- Sc3Bi5O12 (space group I-43m), at 300 K: ML-DFT (r2SCAN) 90% thermal conductivity accumulation frequency 209 cm⁻¹